Properties predicted by machine learning.

- film of Fe$_3$Al on a-ZrO$_2$: ML-r2SCAN meta-GGA (remark: a learned potential made the glass) unrelaxed work of separation 2.31 J/m2
- MgB$_2$/Ge(111) metal-semiconductor junction: ML-r2SCAN with HSE06 band edges (remark: this method failed a lab check) electron Schottky barrier 0.53 eV
- CoTaMgLuBa$_2$O$_8$ [P2/m]: ML-HSE06 hybrid DFT estimated E$_g$ 3.71 eV
- La4ScBi3Te4S4 [Amm2]: ML-r2SCAN+rVV10 shear modulus μ 30.4 GPa
- Rh$_2$Nb [Immm]: ML-PBEsol+SOC bulk resistivity at room temperature 22.9 μΩ cm
- NiAuSn2Sb4 [Aea2]: ML-r2SCAN+rVV10 heat of formation -0.06 eV atom⁻¹
- PbS$_2$O$_3$ [Pbca]: ML-r2SCAN meta-GGA average LTC at room temperature excluding isotope scattering, from r2SCAN Boltzmann transport calculations 0.69 W/(m K)
- rhombohedral Ga$_2$O$_3$(01$\bar{1}$2)/tetragonal Zr$_3$GeO$_8$(001) interface: ML-r2SCAN+rVV10 with HSE06 band edges band offset VBM(film) − VBM(substrate) 0.13 eV